Surrogate-model predictions

Crystal & Method & Work of separation (WoS) [J/m2] \\
\hline
film of MoB (001) [I4$_{1}$/amd] on WC (10-10) [P-6m2] & ML-r2SCAN+rVV10 & 4.94 \\